Estimated by a model fitted to DFT

At the ML-estimated hybrid DFT (HSE06) level, Ag on Al's site next to interstitial K in alpha-Al2O3 (R-3c) (remark: shallow levels aren't counted) shows a (+/0) thermodynamic transition level above the valence band edge of 0.99 eV.

At the surrogate hybrid DFT (HSE06) level, the S–S complex (S_O–S_O) in α-quartz GeO2 shows an association energy for Fermi level at the host's own trapped hole's level (isolated defects minus complex) of -1.03 eV.

At the ML-hybrid DFT (HSE06) level, the C–Si complex (C_i–Si_i) in Si-I shows an association energy for C_i^0 + Si_i^0 → (C_i–Si_i)^0 (isolated defects minus complex) of 3.27 eV.

At the surrogate hybrid DFT (HSE06) level, the Mg–vacancy complex (Mg_Si–V_Si) in α-quartz SiO2 (P3221) shows an association energy for Mg_Si^2- + V_Si^0 → (Mg_Si–V_Si)^2- (isolated defects minus complex) of 2.12 eV.

At the estimated hybrid DFT (HSE06) level, a defect pair of Hf-site W and interstitial vanadium in orthorhombic HfO2 (Pca21) shows an association energy for W_Hf^2+ + vanadium_i^3+ → (W_Hf–vanadium_i)^5+ (isolated defects minus complex) of -0.64 eV.

At the estimated DFT (r2SCAN) level, interstitial Mo (Mo_i) diffusion in cubic GaP (F-43m) (zinc-blende, q = +2) shows a migration barrier of 1.31 eV.

According to estimated hybrid DFT (HSE06), interstitial Se (Se_i) diffusion in cubic ordered Si0.5Ge0.5 (F-43m) (ordered zinc-blende, q = +2) has a migration barrier of 1.45 eV.

At the ML-predicted hybrid DFT (HSE06) level, the Ge–Sc complex (Ge_Si–Sc_C) in 4H-SiC shows an association energy for Ge_Si^0 + Sc_C^+ → (Ge_Si–Sc_C)^+ (isolated defects minus complex) of 0.29 eV.

According to ML-predicted hybrid DFT (HSE06), the Mg–C complex (Mg_Zr–C_i) in monoclinic ZrO2 (P21/c) has an association energy for neutral defects (isolated defects minus complex) of 5.09 eV.

At the ML-hybrid DFT (HSE06) level, C on Al's site next to interstitial K in wurtzite AlN (P63mc) shows an association energy for EF = Ev + Eg/2 (isolated defects minus complex) of 0.29 eV.

At the ML-predicted hybrid DFT (HSE06) level, Cr migration by the vacancy mechanism in Ge (Fd-3m) (diamond-cubic, on Ge's site, paired with a vacancy of Ge, charge -2) shows a migration barrier of 1.27 eV.

According to ML-hybrid DFT (HSE06), the Cl–O complex (Cl_N–O_i) in orthorhombic Si2N2O (Cmc21) (remark: shallow levels aren't counted) has a (0/-) thermodynamic transition level below the conduction band edge of 1.52 eV.